Machine-learning estimates, not calculations

crystal; theory; remark; ideal work of separation (W_sep) [J/m^2]
Gd2BiO2 (001)/In4Se3 (010) interface; ML-estimated r2SCAN+rVV10; this method failed a lab check: work of separation; 1.3
ZrSi2 (001)/SrZn2P2 (0001) interface; ML-estimated r2SCAN+rVV10; this method failed a lab check: work of separation; 1.24